Task: estimate the ML-HSE06+D3 result for rhombohedral Ga4SeS3Br4 (R3m).
Answer: predicted lowest direct bandgap 2.88 eV